ML-r2SCAN+rVV10 predicts that SrLaSe2F (P4/nmm) has a bulk modulus of 55 GPa.
ML-r2SCAN meta-GGA gives WVP (Pnma) a bulk modulus of 264 GPa.
ML-r2SCAN meta-GGA gives V12Zn3InMo8 (P4/mmm) a bulk modulus of 184 GPa.
ML-r2SCAN meta-GGA gives Na16Cu3S6F11 (Pn-3) a bulk modulus of 46 GPa.